Estimated by a model fitted to DFT

MgO (space group Fm-3m), O monovacancy and a single F atom replacing O side by side / ML-predicted HSE06 (remark: shallow levels aren't counted) / transition level above valence band (+3/+2): 2.22 eV